Machine-learning estimates, not calculations

{"compound": "Ge (germanium)", "system": "(B_Ge–N_i) defect complex", "method": "ML-HSE06", "binding energy (positive if they attract) (Fermi level at mid-gap) [eV]": 0.97}
{"compound": "C", "space_group": "Fd-3m", "system": "Te on C's site next to a vacancy of C", "method": "ML-predicted HSE06", "remark": "shallow levels aren't counted", "transition level above valence band (0/-1) [eV]": 3.17}